These calculated values have been blurred a little, so none is exact

monoclinic HfO2 [P21/c], Mg substituting for Hf paired with Si at a Hf site | approximate HSE06 (remark: the host may rearrange around Mg_Hf–Si_Hf(+1); a lower state of Mg_Hf–Si_Hf(+1) may be missing) | binding energy of the complex formed via Mg_Hf(0) + Si_Hf(+1) → Mg_Hf–Si_Hf(+1): 1.19 eV